Values estimated by a neural network for materials that may not exist.

Zr<sub>2</sub>Sc<sub>4</sub>TiMn<sub>5</sub> (space group Immm) by ML-DFT (r2SCAN) → interband part of Im ε(ω) at a photon energy of 1.25 eV 27.5